According to ML-r2SCAN, monoclinic Rh3Al4Pd2 (C2/m) has an intraband plasma frequency of 4.74 eV.

At the ML-r2SCAN level, Ir5Sr2GaB2 (P4/mbm) shows an intraband plasma frequency of 3.76 eV.

According to ML-r2SCAN, trigonal HfV3Zn2N2 (P3m1) has an intraband plasma frequency of 2.01 eV.

At the ML-r2SCAN level, tetragonal AlTi4N5 (I4/mmm) shows an intraband plasma frequency of 6.10 eV.

According to ML-r2SCAN+rVV10, tetragonal Sr2AgZn7 (P-4m2) has an intraband plasma frequency of 5.59 eV.

At the ML-r2SCAN level, tetragonal Nb2Co2Al (P4/mbm) shows an intraband plasma frequency of 2.71 eV.

At the ML-r2SCAN level, orthorhombic U3Ru4P4 (Immm) shows an intraband plasma frequency of 1.68 eV.

At the ML-r2SCAN level, monoclinic YPt5 (C2/c) shows an intraband plasma frequency of 4.17 eV.

According to ML-r2SCAN, tetragonal Cu7GaSi2 (I4/mmm) has an intraband plasma frequency of 7.19 eV.

At the ML-r2SCAN level, hexagonal AgRuZn (P-62m) shows an intraband plasma frequency of 4.16 eV.

At the ML-r2SCAN level, orthorhombic Al3Zn8GaRh8 (Cmcm) shows an intraband plasma frequency of 4.18 eV.

At the ML-r2SCAN level, rhombohedral Mg4Cu4InSn3 (R-3m) shows an intraband plasma frequency of 5.78 eV.

At the ML-r2SCAN level, In3Mn2Ga4 (C2/m) shows an intraband plasma frequency of 3.59 eV.

According to ML-r2SCAN, tetragonal TiCdPd4 (P4/mmm) has an intraband plasma frequency of 4.15 eV.

At the ML-r2SCAN level, monoclinic Zr5Bi (C2/m) shows an intraband plasma frequency of 3.08 eV.

According to ML-r2SCAN, orthorhombic TaW2NiGe4 (Pmm2) has an intraband plasma frequency of 3.02 eV.